Estimated by a model fitted to DFT

Sc$_2$Si$_2$O$_7$(010) (C2/m) covered by RbCl(100) (Fm-3m) was studied in estimated r2SCAN+rVV10, where its ideal work of separation equals 0.8 J/m².
Within estimated r2SCAN+rVV10, AlF$_3$(0001) (R-3c) covered by TiSb$_2$(110) (I4/mcm) (remark: this method failed a lab check: work of separation) is found to have an ideal work of separation of 0.6 J/m².
Im-3m Ta(110) on Pnnm PtGe2(010) was studied in estimated r2SCAN+rVV10, where its ideal work of separation equals 3.8 J/m².
I4/mmm ZrH2(101) on P2/c ZnWO4(110) was studied in estimated r2SCAN+rVV10 (remark: this method failed a lab check: work of separation), where its ideal work of separation equals 1.6 J/m².
YCuS$_2$(100) (Pnma) covered by LiBr(100) (Fm-3m) was studied in estimated r2SCAN+rVV10, where its ideal work of separation equals 0.5 J/m².
Within estimated r2SCAN+rVV10, Im-3m Ta(100) on P2/c MgWO4(110) (remark: this method failed a lab check: work of separation) is found to have an ideal work of separation of 2 J/m².
PaIr$_3$(110) (Pm-3m) covered by MoO$_2$(100) (P4$_2$/mnm) was studied in estimated r2SCAN+rVV10, where its ideal work of separation equals 2.3 J/m².
Cu$_2$GeS$_3$(010) (Cc) covered by Rb$_2$PtS$_2$(001) (Immm) was studied in estimated r2SCAN+rVV10, where its ideal work of separation equals 0.4 J/m².
Within estimated r2SCAN+rVV10, BiFeO$_3$(11-20) (R3c) covered by Pd(110) (Fm-3m) (remark: this method failed a lab check: work of separation) is found to have an ideal work of separation of 2 J/m².
Within estimated r2SCAN+rVV10, NbP(001) (I4$_1$md) covered by TiTe$_2$(0001) (P-3m1) is found to have an ideal work of separation of 2.1 J/m².
P4/nmm InBi(001) on Fm-3m PbS(100) was studied in estimated r2SCAN+rVV10 (remark: this method failed a lab check: work of separation), where its ideal work of separation equals 0.3 J/m².
Within estimated r2SCAN+rVV10, Ba$_4$Sb$_2$O(101) (I4/mmm) covered by CuAlS$_2$(103) (I-42d) is found to have an ideal work of separation of 1.5 J/m².
Fm-3m Au(110) on Fm-3m PrH2(111) was studied in estimated r2SCAN+rVV10, where its ideal work of separation equals 2.1 J/m².
TmIn$_3$(111) (Pm-3m) covered by CoSi$_2$(111) (Fm-3m) was studied in estimated r2SCAN+rVV10, where its ideal work of separation equals 2.3 J/m².
Imm2 Cu2GeTe3(010) on F-43m GaSb(100) was studied in estimated r2SCAN+rVV10 (remark: this method failed a lab check: work of separation), where its ideal work of separation equals 1 J/m².
Within estimated r2SCAN+rVV10, SrPd$_5$(11-21) (P6/mmm) covered by W$_2$B(211) (I4/mcm) is found to have an ideal work of separation of 3.9 J/m².
Within estimated r2SCAN+rVV10, Rb$_2$O(100) (Fm-3m) covered by TaO$_2$(100) (P4$_2$/mnm) (remark: this method failed a lab check: work of separation) is found to have an ideal work of separation of 0.5 J/m².
Within estimated r2SCAN+rVV10, Sc$_2$Si$_2$O$_7$(110) (C2/m) covered by LiRhO$_2$(0001) (R-3m) is found to have an ideal work of separation of 0.9 J/m².
Co(0001) on ZrO2(110) (polar orthorhombic hafnia structure) was studied in estimated r2SCAN+rVV10 (remark: this method failed a lab check: a work of adhesion's change between two substrates), where its ideal work of separation equals 1.7 J/m².
Within estimated r2SCAN+rVV10, PbTiO$_3$(110) (Pm-3m) covered by YPd$_3$(100) (Pm-3m) (remark: this method failed a lab check: work of separation) is found to have an ideal work of separation of 2.1 J/m².
ZnSnF$_6$(01-12) (R-3) covered by 4H SiC(11-20) was studied in estimated r2SCAN+rVV10, where its ideal work of separation equals 2.6 J/m².
Within estimated r2SCAN+rVV10, Pm-3m TmAu(100) on P63mc MoN(10-10) is found to have an ideal work of separation of 3.4 J/m².
Within estimated r2SCAN+rVV10, PdGe(011) (Pnma) covered by HfB$_2$(0001) (P6/mmm) is found to have an ideal work of separation of 3.7 J/m².
Within estimated r2SCAN+rVV10, GeTe(100) (Fm-3m) covered by CoGa$_3$(001) (P4$_2$/mnm) (remark: this method failed a lab check: work of separation) is found to have an ideal work of separation of 1.6 J/m².